# Output of a DFT surrogate (not first-principles results)

With ML-r²SCAN, we obtain for ZrAl₈Fe₆Sn₆W₃ in P6/mmm an atomisation energy per atom including spin-orbit effects of 4.34 eV atom⁻¹.